# Predictions of a model fitted to DFT for known or invented materials (not calculations)

With ML-r2SCAN, we obtain for a (0 1 0)-oriented surface of scandium tin oxide (Sc2Sn2O5) (space group P2/c, monoclinic) (from the bulk band edges) an E_vac − E_VBM of 4.98 eV.
With ML-r²SCAN+rVV10 with HSE06 band edges, we obtain for Ag vacancy in Ag2GaAlPo4 (space group I-4) (remark: further charges may be stable) a trap level Et − Ev (0/−1) of 0.03 eV.
Calculations on NbRh deposited on Si(111), with Zn segregated at the interface with ML-r²SCAN with HSE06 band edges (remark: this method failed a lab check) yield a φBn of 0.56 eV.
Calculations on Ta3SbF20 (space group P21, monoclinic) with ML-r²SCAN+U+rVV10 yield an effective mass (holes) of 43 m_e.
Calculations on amorphous Sn36Ga34P24Si6 oxide with ML-r2SCAN (remark: a learned potential made the glass) yield a static relative permittivity εr of 9.6.
With ML-r2SCAN, we obtain for Ti4CuSnN2 (space group P-6m2) a predicted band-gap energy of 0.00 eV.
Calculations on Hf3Ca2CuZn3 (space group P-62m) with ML-r2SCAN yield a predicted band-gap energy of 0.00 eV.
Calculations on the (102) surface of Sr5Pb3 (space group I4/mcm) with ML-r2SCAN yield an E_surf of 0.58 J m⁻².